Surrogate-model predictions for materials that may not exist (not simulated directly)

- Nb(111) on SrBi₂Ta₂O₉(100): ML-r2SCAN+rVV10 with HSE06 band edges (remark: this method failed a lab check) electron barrier 0.72 eV
- Rb₃Nb₂Tl₃Mo₂Cl₁₈ (space group No. 194): ML-r2SCAN+U+rVV10 and HSE06 static permittivity 8.6
- K₆AcW₃N₉ (space group No. 82): ML-r²SCAN energy of formation -0.77 eV/atom
- MoIr₃–BeTe(110) interface: ML-r2SCAN with HSE06 band edges (remark: this method failed a lab check) electron barrier 1.70 eV
- InGa₇O₁₂ (space group No. 2), Mg on the In site (MgIn), in the growth that favours it most: ML-r2SCAN with HSE06 band edges (remark: further charges may be stable) formation energy with Fermi level in mid gap 1.01 eV
- R-3m RbTmO2(10-14) on Pm-3m Ba3BiN(110): ML-r2SCAN+rVV10 (remark: this method failed a lab check) work of separation 0.52 J/m²
- amorphous Ti77La15Ni8 oxide: ML-r2SCAN+rVV10 (remark: a learned potential made the glass) Young's modulus 115 GPa
- BaY2HgS5 (space group I4/mcm), at 300 K: ML-r²SCAN isotopically pure lattice thermal conductivity 0.96 W/(m K)
- Ca₃CoNb₂O₉ (space group No. 14), (001) face: an ML model of the study of adsorption in HSE06 (starting from r2SCAN's structures) adsorption energy of O by HSE06 2.18 eV
- ZrSiS/single-layer arsenene junction: ML-r2SCAN+rVV10 unrelaxed work of separation 0.27 J/m²
- Ti₂Pt (space group No. 139), (114) face: ML-r²SCAN work function 3.86 eV
- β-(AlₓGa₁₋ₓ)₂O₃ (x = 0.25)–β-Al₀.₂₅In₀.₂₅Ga₁.₅O₃ heterointerface, coherently strained to (010)-oriented β-AlGaO₃: an ML model of a dielectric-dependent hybrid+SOC (remark: this method failed a lab check) hole barrier from the first layer into the second 0.01 eV
- AgBiS₂ (space group No. 156): ML-r2SCAN+rVV10 energy of formation -0.30 eV/atom
- Tm2Ti2O7 (space group C2/m), Mg on Tm's site: an ML model of the study of a defect (r2SCAN, against HSE06's band edges, with one trapped carrier's self-interaction removed) (remark: further charges may be stable) defect's formation energy in mid-gap, under the growth that favours it 0.61 eV
- SrSb2OsO8 (space group C222): ML-r2SCAN+rVV10 hole mass 4.2 m_e
- Sc₆Bi₂As (space group No. 189): ML-r²SCAN shear modulus 44.5 GPa
- PtAs2S4 (space group Pca21): ML-r2SCAN+rVV10 estimated band gap 1.01 eV
- TiZrN (space group No. 216), neutral N vacancy (VN), N-rich: ML-r²SCAN defect formation energy 4.35 eV
- MgSnO₃ (space group No. 15), Sn vacancy (VSn): ML-HSE06 (remark: further charges may be stable) transition level above valence band (+1/0) 1.29 eV
- Pa-3 RuTe2(100) on P4/nmm BiOF(001): ML-r2SCAN+rVV10 (remark: this method failed a lab check) work of separation 0.41 J/m²
- Si–Si₁₋ₓGeₓ (x = 0.65625) heterointerface, coherently strained to (001)-oriented Si₀.₅₆₂₅Ge₀.₄₃₇₅: ML-HSE06+SOC (remark: this method failed a lab check) electron barrier from the first layer into the second 0.52 eV
- Mo₂GaC(0001) on MgSb₂O₆(101): ML-r2SCAN+rVV10 with HSE06 band edges (remark: this method failed a lab check) electron barrier 0.01 eV
- glassy Ga₂₃Sb₄₅Se₂₅Si₇: ML-r2SCAN+D3 (remark: a learned potential made the glass) estimated gap without tail states 1.24 eV
- glassy Si₀.₅₇P₀.₃₁Al₀.₁₂O₂.₀₉₅: ML-r2SCAN+rVV10 (remark: a learned potential made the glass) density 2.32 g/cm³